Estimates for ideal, clean interfaces

zinc metavanadate (201) [C2/m]/lead telluride (100) [Fm3̄m] junction / ML-r²SCAN+rVV10 / work of separation: 0.42 J/m2
Fdd2 Y3Ge5(001) on I4/mmm TiGa3(001) / ML-r²SCAN+rVV10 / work of separation: 2.18 J/m2
Mn₅Ge₃(101̄0) [P6₃/mcm]/MgPd(110) [Pm3̄m] junction / ML-r²SCAN+rVV10 / work of separation: 2.27 J/m2
Pm-3m VTc(110) on P63/mmc Co(10-10) / ML-r²SCAN+rVV10 / work of separation: 5.06 J/m2
R-3m As(0001) on R-3c IrF3(0001) / ML-r²SCAN+rVV10 (remark: this method failed a lab check: work of separation) / work of separation: 1.3 J/m2
LaRu₂(100) [Fd3̄m]/trinickel silicide (100) [Pm3̄m] junction / ML-r²SCAN+rVV10 / work of separation: 3.82 J/m2
yttrium disilicide (112̄0) [P6/mmm]/cadmium cyanamide (011̄2) [R3̄m] junction / ML-r²SCAN+rVV10 (remark: this method failed a lab check: work of separation) / work of separation: 0.91 J/m2
ZrMo₂(100) [Fd3̄m]/barium hexafluorostannate (101̄0) [R3̄] junction / ML-r²SCAN+rVV10 (remark: this method failed a lab check: work of separation) / work of separation: 2.13 J/m2
neodymium monosulfide (100) [Fm3̄m]/germanium telluride (112̄0) [R3m] junction / ML-r²SCAN+rVV10 (remark: this method failed a lab check: work of separation) / work of separation: 0.86 J/m2
germanium(100) [Fd3̄m]/cadmium chloride (0001) [R3̄m] junction / ML-r²SCAN+rVV10 / work of separation: 0.19 J/m2
Pd₂Ge(101̄0) [P6̄2m]/HgCdO₂(111̄) [C2/m] junction / ML-r²SCAN+rVV10 (remark: this method failed a lab check: work of separation) / work of separation: 1.88 J/m2
YPt₂(110) [Fd3̄m]/Bi₂In₄S₉(100) [P2₁/m] junction / ML-r²SCAN+rVV10 (remark: this method failed a lab check: work of separation) / work of separation: 1.24 J/m2
niobium carbide (100) [Fm3̄m]/K₂HgO₂(001) [I4/mmm] junction / ML-r²SCAN+rVV10 (remark: this method failed a lab check: work of separation) / work of separation: 0.45 J/m2
BaSiN₂(010) [Cmce]/lanthanum aluminate (112̄0) [R3̄c] junction / ML-r²SCAN+rVV10 / work of separation: 0.71 J/m2
Fm-3m AcH2(110) on P63/mmc WS2(0001) / ML-r²SCAN+rVV10 (remark: this method failed a lab check: work of separation) / work of separation: 1.03 J/m2
Fm-3m ZrB12(110) on Pca21 ZrO2(110) / ML-r²SCAN+rVV10 (remark: this method failed a lab check: work of separation) / work of separation: 2.87 J/m2
neodymium monoselenide (100) [Fm3̄m]/YCu₅(0001) [P6/mmm] junction / ML-r²SCAN+rVV10 / work of separation: 1.72 J/m2
niobium-germanium(111) [Pm3̄n]/lanthanum(111) [Fm3̄m] junction / ML-r²SCAN+rVV10 / work of separation: 2.83 J/m2
aluminum(111)/zinc metatitanate (0001) (ilmenite type) / ML-r²SCAN+rVV10 (remark: this method failed a lab check: a work of adhesion's change between two substrates) / work of separation: 1.07 J/m2
copper(111) [Fm3̄m]/nickel(110) [Fm3̄m] junction / ML-r²SCAN+rVV10 / work of separation: 3.57 J/m2
scandium monotelluride (101̄0) [P6₃/mmc]/molybdenum phosphide (101̄1) [P6̄m2] junction / ML-r²SCAN+rVV10 / work of separation: 1.49 J/m2
yttrium dodecaboride (110) [Fm3̄m]/zinc germanium phosphide (110) [I4̄2d] junction / ML-r²SCAN+rVV10 (remark: this method failed a lab check: work of separation) / work of separation: 2.43 J/m2
ruthenium(0001) [P6₃/mmc]/silver(100) [Fm3̄m] junction / ML-r²SCAN+rVV10 / work of separation: 2.95 J/m2
zirconium monosilicide (010) [Cmcm]/magnesium indium sulfide (100) [Fd3̄m] junction / ML-r²SCAN+rVV10 (remark: this method failed a lab check: work of separation) / work of separation: 1.05 J/m2
Pnma FeB(001) on Pnnm FeP2(101) / ML-r²SCAN+rVV10 (remark: this method failed a lab check: work of separation) / work of separation: 3.21 J/m2
lithium(110)/Ta-terminated ditantalum nitride (0001) (ε-Fe2N type) / ML-r²SCAN+rVV10 (remark: this method has passed no lab check, and failed one on pairs that react) / work of separation: 2.26 J/m2
copper monotelluride (001) [Pmmn]/zirconium disilicide (021) [Cmcm] junction / ML-r²SCAN+rVV10 / work of separation: 0.42 J/m2
barium hexafluorostannate (011̄2) [R3̄]/yttrium tantalate (001) [P2/c] junction / ML-r²SCAN+rVV10 / work of separation: 0.92 J/m2
Pm-3m TiIr3(100) on Pm-3m TbZn(100) / ML-r²SCAN+rVV10 / work of separation: 4.77 J/m2
molybdenum(110) [Im3̄m]/Ca₂ZnN₂(110) [I4/mmm] junction / ML-r²SCAN+rVV10 (remark: this method failed a lab check: work of separation) / work of separation: 2.81 J/m2
rubidium hexachlorostannate (110) [Fm3̄m]/rubidium hexachloroplatinate (110) [Fm3̄m] junction / ML-r²SCAN+rVV10 / work of separation: 0.37 J/m2
Ba₃SnO(100) [Pm3̄m]/YGe₃(010) [Cmcm] junction / ML-r²SCAN+rVV10 / work of separation: 1.48 J/m2